Calculated results with some random noise added

## monoclinic HfO2 [P21/c], Nb on Hf's site next to a vacancy of Hf
approximate DFT-HSE06 results
remark: the host may rearrange around Nb_Hf–v_Hf(+1); Nb_Hf–v_Hf can rearrange into a lower defect; the host may rearrange around v_Hf(0)
pair binding energy (isolated defects minus complex) for (Nb_Hf–Vac_Hf)^• from Nb_Hf^• + Vac_Hf^×: 0.16 eV

## monoclinic HfZrO4 [Pc, monoclinic], oxygen self-interstitial next to silicon at the hafnium position (O_i–Si_Hf), ordered arrangement of the alloy atoms
approximate DFT-HSE06 results
remark: the host may rearrange around O_i(+2)
pair binding energy (isolated defects minus complex) for (Si_Hf–O_i)^•• from Si_Hf^× + O_i^••: 1.39 eV

## tetragonal SnO, gold diffusing interstitially, +1 charge state
approximate DFT-r2SCAN results
energy barrier for migration within the (0 0 1) plane: 0.51 eV

## monoclinic ZrO2, vacancy-assisted diffusion of substitutional nitrogen on oxygen sites, -1 charge state
approximate DFT-r2SCAN results
energy barrier for migration along [0 1 0]: 2.44 eV